Surrogate-model predictions

1. Pnma PtSi(100) on P-6m2 WN(10-12): ML-r2SCAN+rVV10 work of separation 4.4 J/m²
2. Ni(100) on top of hexagonal MoTe<sub>2</sub>(0001): ML-r2SCAN+rVV10 (remark: this method failed a lab check: work of separation) work of separation 1.7 J/m²
3. Pt<sub>3</sub>Sn(111) in contact with YAlO<sub>3</sub>(010): ML-r2SCAN+rVV10 (remark: this method failed a lab check: a work of adhesion's change between two substrates) work of separation 2.2 J/m²
4. Fm-3m NbC(100) on Cmcm YSi(001): ML-r2SCAN+rVV10 work of separation 1.5 J/m²
5. MoSi<sub>2</sub>(110) on top of ZrTe(11-20): ML-r2SCAN+rVV10 work of separation 2.3 J/m²
6. LaRh<sub>2</sub>(111) on top of Nb<sub>2</sub>GaC(0001): ML-r2SCAN+rVV10 work of separation 3.4 J/m²
7. Pt<sub>3</sub>Sn(111) in contact with TiO2-terminated BaTiO<sub>3</sub>(001): ML-r2SCAN+rVV10 (remark: this method failed a lab check: a work of adhesion's change between two substrates) work of separation 1.1 J/m²
8. R-3c Zr3O(10-11) on Pmmn TaNi3(010): ML-r2SCAN+rVV10 work of separation 4.5 J/m²
9. Pmmn Cu3Al(001) on P-62m CaAgP(10-10): ML-r2SCAN+rVV10 (remark: this method failed a lab check: work of separation) work of separation 2.1 J/m²
10. NiGe(101) on top of NaYS<sub>2</sub>(0001): ML-r2SCAN+rVV10 (remark: this method failed a lab check: work of separation) work of separation 0.5 J/m²
11. Sr(001) in contact with MoO<sub>2</sub>(−101): ML-r2SCAN+rVV10 (remark: this method has passed no lab check, and failed one on pairs that react) work of separation 2.2 J/m²
12. I4/mmm NbGa3(101) on Fm-3m TmN(100): ML-r2SCAN+rVV10 (remark: this method failed a lab check: work of separation) work of separation 1.7 J/m²